Neural-network predictions (not calculations):

| formula | theory | remark | ideal work of separation [J/m²] |
|---|---|---|---|
| CuPd(110) on VB(101) (CrB structure) | ML-r²SCAN+rVV10 | this method failed a lab check | 3.87 |
| rhenium(0001) coating on B-terminated tantalum diboride (0001) (aluminium diboride type) | ML-r²SCAN+rVV10 | this method failed a lab check | 4.67 |
| Ta(110) on N-ended TaN(0001) (tungsten carbide structure) | ML-r²SCAN+rVV10 | this method failed a lab check | 6.29 |
| nickel monoaluminide (110) coating on lanthanum scandate (010) (orthorhombic perovskite type) | ML-r²SCAN+rVV10 | this method failed a lab check | 1.48 |
| magnesium(0001) coating on V-terminated vanadium aluminum carbide (0001) (211 MAX type) | ML-r²SCAN+rVV10 | this method failed a lab check | 2.76 |
| rhenium(0001) coating on lanthanum oxychloride (001) (matlockite type) | ML-r²SCAN+rVV10 | this method failed a lab check | 0.59 |
| tungsten(110) coating on BaO-terminated barium zirconate (001) (cubic perovskite type) | ML-r²SCAN+rVV10 | this method failed a lab check | 1.01 |
| titanium aluminide (101) coating on C-terminated tungsten carbide (0001) (tungsten carbide type) | ML-r²SCAN+rVV10 | this method failed a lab check | 6.34 |
| palladium(111) coating on Hf-terminated hafnium diboride (0001) (aluminium diboride type) | ML-r²SCAN+rVV10 | this method failed a lab check | 5.66 |
| Cu3Au(111) coating on yttrium oxide (110) (bixbyite type) | ML-r²SCAN+rVV10 | this method failed a lab check | 1.12 |
| osmium(0001) coating on titanium dioxide (101) (rutile structure) | ML-r²SCAN+rVV10 | this method failed a lab check | 1.67 |
| tin(100) coating on calcium zirconate (001) (orthorhombic perovskite type) | ML-r²SCAN+rVV10 | this method failed a lab check | 0.75 |